Estimates, from a fitted model

ML-estimated linear coefficient of thermal expansion [10⁻⁶ K⁻¹]:
Dy1.8Y0.2B4C | 7.2
Be₂Yb₂SiO₇ | 6.6
Cr₅Sc₆S₁₃ | 11
TiHfF₇ | 2.1
Mo₄O₉ | 5.9
Ca₃Si₀.₃Ge₃.₇ | 17
BeHf | 7.9
RhBr₃ [C2/m, monoclinic] | 23